1. Sc2Sn3O2 (Fmm2, orthorhombic): ML-r2SCAN, quasi-harmonic to first order mean linear thermal expansion coefficient at 300 K from r2SCAN 14 ×10⁻⁶ K⁻¹
2. Ti3YBi4 (Pm-3m, cubic): ML-DFT (r2SCAN) average linear thermal expansion coefficient at 300 K 12 ×10⁻⁶ K⁻¹
3. MnTeSe (F-43m, cubic): ML-r2SCAN+rVV10, quasi-harmonic to first order mean linear thermal expansion coefficient at 300 K from r2SCAN 14 ×10⁻⁶ K⁻¹
4. Ni3GaCd2 (P-62m): ML-r2SCAN, quasi-harmonic to first order mean linear thermal expansion coefficient at 300 K from r2SCAN 15 ×10⁻⁶ K⁻¹
5. AgTe2 (P-3m1): ML-r2SCAN+rVV10 average linear thermal expansion coefficient at 300 K 18 ×10⁻⁶ K⁻¹
6. Ni2AlGe3 (P-4m2, tetragonal): ML-r2SCAN, quasi-harmonic to first order mean linear thermal expansion coefficient at 300 K from r2SCAN 12 ×10⁻⁶ K⁻¹
7. Co2FeSi (Fm-3m, cubic): ML-r2SCAN, quasi-harmonic to first order mean linear thermal expansion coefficient at 300 K from r2SCAN 8 ×10⁻⁶ K⁻¹
8. Ti3NbC4 (R-3m, rhombohedral): ML-r2SCAN, quasi-harmonic to first order mean linear thermal expansion coefficient at 300 K from r2SCAN 6 ×10⁻⁶ K⁻¹
9. Th2OSi2 (I4/m): ML-r2SCAN, quasi-harmonic to first order mean linear thermal expansion coefficient at 300 K from r2SCAN 9 ×10⁻⁶ K⁻¹
10. strontium dioxide (Pa-3, cubic): ML-DFT (r2SCAN) average linear thermal expansion coefficient at 300 K 13 ×10⁻⁶ K⁻¹
11. Ca3CuSb3Te9Au2 (Pnma, orthorhombic): ML-DFT (r2SCAN) average linear thermal expansion coefficient at 300 K 18 ×10⁻⁶ K⁻¹
12. CaPt2Sb2 (C2/c, monoclinic): ML-r2SCAN+rVV10, quasi-harmonic to first order mean linear thermal expansion coefficient at 300 K from r2SCAN 11 ×10⁻⁶ K⁻¹
13. Ti8Be2In9B5 (Pm, monoclinic): ML-DFT (r2SCAN) average linear thermal expansion coefficient at 300 K 11 ×10⁻⁶ K⁻¹
14. MgTiRhZn (P4mm, tetragonal): ML-r2SCAN, quasi-harmonic to first order mean linear thermal expansion coefficient at 300 K from r2SCAN 13 ×10⁻⁶ K⁻¹
15. perovskite SrBiO3: ML-r2SCAN, quasi-harmonic to first order mean linear thermal expansion coefficient at 300 K from r2SCAN 11 ×10⁻⁶ K⁻¹
16. Ac4In3CrO12 (F222, orthorhombic): ML-r2SCAN, quasi-harmonic to first order mean linear thermal expansion coefficient at 300 K from r2SCAN 9 ×10⁻⁶ K⁻¹
17. CaMnO2 (Immm, orthorhombic): ML-r2SCAN, quasi-harmonic to first order mean linear thermal expansion coefficient at 300 K from r2SCAN 13 ×10⁻⁶ K⁻¹
18. Zr6FeTe2 (P-62m, hexagonal): ML-r2SCAN+rVV10 average linear thermal expansion coefficient at 300 K 9 ×10⁻⁶ K⁻¹
19. Ba6La3Cu4Si6Ru3 (P3m1, trigonal): ML-r2SCAN, quasi-harmonic to first order mean linear thermal expansion coefficient at 300 K from r2SCAN 12 ×10⁻⁶ K⁻¹
20. Sc4Rh (I4/m, tetragonal): ML-r2SCAN+rVV10 average linear thermal expansion coefficient at 300 K 10 ×10⁻⁶ K⁻¹
21. AlCuAu4O9 (P-1, triclinic): ML-DFT (r2SCAN) average linear thermal expansion coefficient at 300 K 7 ×10⁻⁶ K⁻¹
22. HfZr4Ta3Cu2Mo3 (P-3, trigonal): ML-r2SCAN, quasi-harmonic to first order mean linear thermal expansion coefficient at 300 K from r2SCAN 7 ×10⁻⁶ K⁻¹
23. Mn5ZnB2 (I4/mcm): ML-DFT (r2SCAN) average linear thermal expansion coefficient at 300 K 13 ×10⁻⁶ K⁻¹
24. SrMg6Al2 (R-3m, rhombohedral): ML-DFT (r2SCAN) average linear thermal expansion coefficient at 300 K 19 ×10⁻⁶ K⁻¹